ML estimates for possibly hypothetical materials.

We ran ML-r²SCAN on Cs2SrSb4O12 (R-3) and found that its isotropic average of the lattice thermal conductivity tensor at 300 K without isotopic disorder (phonon Boltzmann equation, r2SCAN meta-GGA) is 3.7 W/mK.
We ran ML-r²SCAN on the (100) surface of Sr-Pd-Bi compound SrPd2Bi (Immm) and found that its work function is 3.60 eV.